crystal; symmetry; theory; effective mass (holes) [m0]
K2OsBr2Cl4; Cmc21; ML-r2SCAN+rVV10; 3.3